* BaCa$_2$Zn$_2$SnCl$_{12}$ (#2): ML-r2SCAN+rVV10 shifted to the HSE06 gap birefringence at long wavelengths 0.030
* In2SBr (P-6m2), Br vacancy: ML-r2SCAN+rVV10 with HSE06 band edges (remark: further charges may be stable) transition level below conduction band (0/-1) 0.36 eV
* ScTi$_4$Co$_5$ (#123): ML-r²SCAN reflectance (650 nm) 47.0 %
* Na3Th2V6Cr9S28 (Cm): ML-HSE estimated least direct gap 1.42 eV
* CaHoFe2O6 (P21/m): ML-r2SCAN+U lowest plasma frequency 0.82 eV
* Zn$_5$WIr$_6$ (#71): ML-r²SCAN interband ε2 (0.75 eV) 33.1
* ScCoCuAl (#12): ML-r²SCAN elastic constant (C33) 184 GPa
* YZrF$_7$ (#4): ML-r²SCAN largest longitudinal e 0.22 C/m²
* ordered Mg$_{0.25}$Cd$_{0.75}$Te (#121): ML-r2SCAN and r2SCAN+rVV10 highest polar longitudinal frequency 263 cm-1
* Na$_2$LaNbO$_5$ (#129): ML-r2SCAN shifted to the HSE06 gap estimated onset above band gap 0.730 eV
* Tl$_5$Ti$_{14}$Se$_{10}$ (#12): ML-r²SCAN permittivity at 633 nm (ε2) 17.0
* La$_8$Au$_2$Al (#12): ML-r²SCAN reflectance (450 nm) 63.4 %
* Mn$_2$CrO$_4$ (#15), at a temperature of 300 K: ML-r2SCAN+U lattice thermal diffusivity 6.6 mm²/s
* Al$_3$VO$_7$ (#160): ML-r²SCAN electron mass (in the ab plane) 13.8 m_e
* Ca$_2$InBiPt$_2$Pb (#123): ML-r²SCAN elastic constant (C11) 110 GPa
* NbRe$_2$P$_2$H$_3$C$_2$Cl$_{16}$ (#1): ML-r2SCAN+rVV10 shifted to the HSE06 gap onset of direct absorption at 10 per μm 2.75 eV